Neural-network predictions for materials that may not exist.

| Crystal | Theory | Remark | Schottky barrier to the conduction band [eV] |
|---|---|---|---|
| V8N(110) [P4_2/mnm]/SiC(100) [F-43m] interface | ML-r2SCAN+rVV10 with HSE06 band edges | this method failed a lab check | 0.36 |
| Fd-3m LaMg2(100) on I4/mmm Ba2ZrS4(001) | ML-r2SCAN+rVV10 with HSE06 band edges | this method failed a lab check | -0.90 |
| Hf2S(0001) [P6_3/mmc]/Ca2ZnN2(001) [I4/mmm] interface | ML-r2SCAN+rVV10 with HSE06 band edges | this method failed a lab check | 0.71 |
| In(110) [I4/mmm]/Ba2ZrO4(001) [I4/mmm] interface | ML-r2SCAN+rVV10 with HSE06 band edges | this method failed a lab check | 1.29 |
| Pt(110) [Fm-3m]/In2Ge2O7(010) [C2/m] interface | ML-r2SCAN+rVV10 with HSE06 band edges | this method failed a lab check | 0.86 |
| YIr2(100) [Fd-3m]/La2O2Te(103) [I4/mmm] interface | ML-r2SCAN+rVV10 with HSE06 band edges | this method failed a lab check | 1.29 |
| NbPd3(001) [I4/mmm]/ZnAs2(100) [P2_1/c] interface | ML-r2SCAN+rVV10 with HSE06 band edges | this method failed a lab check | 0.49 |
| Fm-3m Cu(111) on P-3m1 BaMg2Sb2(0001) | ML-r2SCAN+rVV10 with HSE06 band edges | this method failed a lab check | 0.29 |
| Sb(0001) [R-3m]/ScF3(110) [Pm-3m] interface | ML-r2SCAN+rVV10 with HSE06 band edges | this method failed a lab check | 1.34 |
| VB2(10-12) [P6/mmm]/Ba2Bi2O5(100) [P2_1/c] interface | ML-r2SCAN+rVV10 with HSE06 band edges | this method failed a lab check | 0.64 |
| Fd-3m LaPt2(110) on F-43m InP(110) | ML-r2SCAN+rVV10 with HSE06 band edges | this method failed a lab check | 0.39 |
| TaSi2(10-10) [P6_422]/ZnFe2O4(110) [Fd-3m] interface | ML-r2SCAN+rVV10 with HSE06 band edges | this method failed a lab check | 0.88 |
| P63/mmc Ta2GaC(0001) on Pnma Sb2S3(100) | ML-r2SCAN+rVV10 with HSE06 band edges | this method failed a lab check | 1.03 |
| NbAs2(001) [C2/m]/AlGaN2(100) [Pmc2_1] [wurtzite (11-20)] interface | ML-r2SCAN+rVV10 with HSE06 band edges | this method failed a lab check | 1.81 |
| Mo2N(001) [I4_1/amd]/ScN(100) [Fm-3m] interface | ML-r2SCAN+rVV10 with HSE06 band edges | this method failed a lab check | -0.04 |
| ZrPtGe(001) [Pnma]/CdS(100) [F-43m] interface | ML-r2SCAN+rVV10 with HSE06 band edges | this method failed a lab check | 0.50 |